ML-r²SCAN gives Al3O3(PO4) in R3m, rhombohedral a largest thickness coupling k2 of 4.26 %. ML-r²SCAN predicts that V2Pd5Ag in Pbam has an interband ε2 (1.25 eV) of 39.5. ML-r2SCAN with spin–orbit coupling gives RbMg4Bi2Sb in P4/mmm, tetragonal a valence spin splitting coefficient α of 0.0000 eV Å. ML-r²SCAN gives Pt3Au4Mg4 in Immm, orthorhombic a permittivity at 633 nm (ε1) of -9.7.